Pd$_{3}$TlB (310) surface (Pm$\bar{3}$m, cubic) by ML-PBEsol → surface energy per unit area 1.26 J/m2